ML estimates for possibly hypothetical materials (not first-principles results):

ML-hybrid DFT (HSE06) run on Ba2HfSe2S2 in I4/mmm finished: estimated smallest direct gap = 1.6 eV
ML-hybrid DFT (HSE06) run on KDy2CuSe4 in Cmcm (remark: 4f levels left out) finished: estimated smallest direct gap = 1.8 eV